1. Cd2O8Sn3 [C2/m]: ML-r²SCAN+rVV10 isotope-pure κph at T = 300 K, averaged over directions (BTE, r2SCAN) 10.3 W/(m K)
2. TaMnSi [Amm2], (100) surface: ML-DFT (r2SCAN) vacuum work function 4.23 eV